Surrogate-model predictions

Calculations on LaMg(100)/rhombohedral MoS$_{2}$(0001) with ML-estimated r2SCAN+rVV10 (remark: this method failed a lab check: work of separation) yield a work of separation of 1.4 J/m².

Calculations on Fm-3m LaSb(100) on P63mc CdS(10-10) with ML-estimated r2SCAN+rVV10 (remark: this method failed a lab check: work of separation) yield a work of separation of 0.8 J/m².